ML-r²SCAN gives amorphous Si47Y47Sn6 oxide (remark: a learned potential made the glass) a zero-frequency dielectric constant of 11.0.
ML-r²SCAN gives the (10-10) face of BaGe (barium monogermanide) in P6<sub>3</sub>/mmc a surface energy per unit area of 0.49 J/m².
ML-r2SCAN+rVV10 gives Co(0001) bonded to HfGeO<sub>4</sub>(112) (remark: this method failed a lab check) a separation work of 1.91 J/m².
ML-r²SCAN gives NaCaGaCl<sub>4</sub>F<sub>2</sub> in P-31c an ion-clamped dielectric constant (r²SCAN) of 2.43.